Estimated by a model fitted to DFT

* cubic BAs (F-43m), Ag on B's site next to interstitial Li: ML-estimated HSE06 (remark: shallow levels aren't counted) transition level above valence band (0/-1) 0.72 eV
* monoclinic ZrO2 (P21/c), first-neighbour pair formed by one O atom in place of a host Zr atom and F at a site normally held by O: surrogate HSE06 (remark: shallow levels aren't counted) transition level above valence band (-2/-3) 4 eV
* β-Ga2O3, complex of a W_Ga substitution and an extra, interstitial Ni atom: ML-HSE06 (remark: shallow levels aren't counted) +3/+2 level, VBM-referenced 1.97 eV
* α-Al2O3 (R-3c), La on Al's site next to Mo on Al's site: ML-predicted HSE06 (remark: shallow levels aren't counted) ε(+3/+2) − E_V 1.72 eV
* wurtzite BeO, Sc_Be-V_O pair: ML-HSE06 (remark: shallow levels aren't counted) transition level above valence band (+3/+2) 2.71 eV
* ceria (CeO2) (Fm-3m), nearest-neighbor pair of Si in place of one Ce atom and an As_Ce substitution: surrogate HSE06 (remark: shallow levels aren't counted) transition level above valence band (+3/+2) 0.35 eV
* β-Si3N4, complex of a tin atom occupying a silicon site and a vacant silicon site: surrogate HSE06 (remark: shallow levels aren't counted) E(0/-1) − E_VBM 1.31 eV
* In0.5Ga0.5As, with In and Ga in alternate (001) planes (the real alloy is mostly random), F on As's site next to F on As's site: ML-predicted HSE06 (remark: shallow levels aren't counted) +2/+1 ionization level above the VBM 0.51 eV
* zinc-blende GaSb, complex of a single N atom replacing Sb and Hf occupying one Ga site at nearest-neighbour separation: ML-estimated HSE06 (remark: shallow levels aren't counted) transition level above valence band (0/-1) 0.66 eV
* α-quartz SiO2, Na on Si's site next to interstitial Cu: surrogate HSE06 (remark: shallow levels aren't counted) (+3/+2) level measured from the valence band maximum 0.01 eV
* 3C-SiC, N_Si-Fe_i complex: estimated HSE06 (remark: shallow levels aren't counted) (+3/+2) level measured from the valence band maximum 0.06 eV
* zinc-blende ZnSe (F-43m), complex of C substituting for Se and Cd occupying one Zn site at nearest-neighbour separation: ML-predicted HSE06 (remark: shallow levels aren't counted) +2/0 level relative to the VBM 0.15 eV
* zinc-blende SiGe (F-43m), 1NN complex of the Sn_Si substitutional defect with a single Si vacancy, an ordered alloy: ML-HSE06 (remark: shallow levels aren't counted) +1/0 level, VBM-referenced 0.1 eV
* polar orthorhombic HfO2, single Mn interstitial as a nearest neighbour of a single Si atom replacing Hf: surrogate HSE06 (remark: shallow levels aren't counted) +3/+2 level, VBM-referenced 2.35 eV
* silicon, one N atom in an interstitial position adjacent to an extra Be atom between lattice sites: estimated HSE06 (remark: shallow levels aren't counted) +1/-1 level, VBM-referenced 1.03 eV
* bixbyite In2O3 (Ia-3), Ca-on-In substitution adjacent to a single Be atom replacing In: ML-estimated HSE06 (remark: shallow levels aren't counted) transition level above valence band (+2/+1) 0.17 eV